Calculated results with some random noise added

With approximate HSE06, we obtain for Ag in interstitial configuration in the +1 charge state in SiGe (ordered zinc-blende) a hopping barrier for long-range diffusion (in all three dimensions) of 0.19 eV.